| Crystal | Symmetry | System | Functional | Ionization potential [eV] |
|---|---|---|---|---|
| Sc12TiO20(110) slab | I23, No. 197 | from the bulk band edges | ML-DFT-r2SCAN | 6.2 |
| alpha-manganese(II) orthogermanate(110) slab | - | from the bulk band edges | ML-r²SCAN+U | 6.0 |
| C14H9AgNO5(10-1) slab | P2_1, No. 4 | from the bulk band edges | ML-r²SCAN+rVV10 | 5.6 |
| Ca6Ta3Al3Mo2O22(100) slab | C2/m, No. 12 | from the bulk band edges | ML-r²SCAN+U | 4.5 |